Neural-network predictions for materials that may not exist (not calculations)

| Formula | Space group | System | Method | Remark | Result |
|---|---|---|---|---|---|
| AgAlSe2(101) (I-42d) with a HfSiO4(110) (I4_1/amd) overlayer | - | - | ML-r2SCAN+rVV10 | this method failed a lab check | work of separation 0.63 J m-2 |
| amorphous Al0.8B0.2O0.91N0.39/4H-SiC stack | - | - | ML-r2SCAN with hybrid band edges | a learned potential made the glass; this method failed a lab check | conduction band offset (Al0.8B0.2O0.91N0.39 relative to 4H-SiC) 1.05 eV |
| Si2Fe2O7 | C2/c | at 300 K | ML-r2SCAN+U | - | κ_L (isotopically pure) 7.8 W/(m·K) |
| Cu3NiO4 | I4/mmm | - | ML-r2SCAN+U | - | shear elastic modulus 57 GPa |
| MnPb4Si11Te16 | Cm | (021) slab | ML-r2SCAN+rVV10 | - | E_surf 0.39 J m-2 |
| B7Fe4Nb3 | Cmcm | (101) slab | ML-DFT-r2SCAN | - | r²SCAN ΔE_ads(H) -0.73 eV |
| Cd2MgS4Zn | I-42m | Er_{Mg} | ML-r2SCAN+rVV10 with HSE06 band edges | further charges may be stable; 4f levels left out | ε(+/0) − E_v 2.86 eV |
| TaPd glass (atomic ratio Ta:Pd = 63:37) | - | - | ML-DFT-r2SCAN | a learned potential made the glass | volumetric mass density 14.82 g/cm^3 |
| SiO2(01-11) (P3_221) with a NaBr(100) (Fm-3m) overlayer | - | - | ML-r2SCAN+rVV10 | this method failed a lab check | work of separation 0.67 J m-2 |
| Mg4Pd5Sb4 | R3m | - | ML-DFT-r2SCAN | - | shear elastic modulus 33.2 GPa |
| HfPd4Si | Pmc2_1 | (121) slab | ML-DFT-r2SCAN | - | E_surf 1.71 J m-2 |
| BeCN2 | I-4m2 | Al_{Be} | ML-r2SCAN with HSE06 band edges | further charges may be stable | ε(+/0) − E_v 3.12 eV |
| Ca2In2CoW8 | Pmmm | - | ML-DFT-r2SCAN | - | incompressibility 134 GPa |
| MnO5Sc2 | Cmc2_1 | - | ML-r2SCAN, without spin-orbit coupling, over all directions | - | electron effective mass 3.3 m_0 |
| Ba3OY | Pm-3m | - | ML-r2SCAN+rVV10 | without LO-TO splitting | highest Γ-point phonon frequency 230 cm-1 |
| N2ScY | P2/c | - | ML-DFT-r2SCAN | - | κ_L (avg., isotopically pure, 300 K, r2SCAN-BTE) 9.8 W/(m·K) |
| MnNbSb | F-43m | - | ML-r2SCAN, from the Fermi surface | - | mean plasma energy ħω_p 3.31 eV |
| BaO9TiW2 | P2_1 | - | ML-DFT-HSE06 | - | estimated energy gap 3.97 eV |
| O4Sr2Zr | Pbam | - | ML-DFT-r2SCAN | without LO-TO splitting | highest Γ-point phonon frequency 616 cm-1 |
| amorphous Sb75Si16Al9 oxide | - | - | ML-r2SCAN+rVV10 | a learned potential made the glass | elastic modulus 72 GPa |
| Y3Zn/amorphous ZrO2 gate stack | - | - | ML-DFT-r2SCAN | a learned potential made the glass | work of separation W_sep without relaxation 4.48 J m-2 |
| Ca2SiO4 | Pnma | interstitial Si | ML-DFT-HSE06 | further charges may be stable | ε(+/0) − E_v 4.65 eV |
| monolayer SnO on Al(110) | - | - | ML-r2SCAN+rVV10 with HSE06 band edges | this method failed a lab check | Φ_Bn 1.63 eV |
| Ga4Ni4Zr3 | I-43m | (100) slab | ML-RPBE | - | RPBE E_ad(NH2) -1.18 eV |